Surrogate-model predictions

[ML-predicted r2SCAN+rVV10] film of cubic niobium-tin(110) on tantalum nitride (10-10) [P-62m]: work of separation = 4.53 J/m²
[ML-predicted r2SCAN+rVV10] Cmc21 WP2(111) on Pnma HfSi(001): work of separation = 2.59 J/m²
[ML-predicted r2SCAN+rVV10] film of rhombohedral AgScO2(01-12) on orthorhombic strontium zinc oxide (101): work of separation = 1.32 J/m²
[ML-predicted r2SCAN+rVV10] film of cubic YbIn(110) on orthorhombic Y3TaO7(100) (remark: this method failed a lab check: work of separation): work of separation = 1.63 J/m²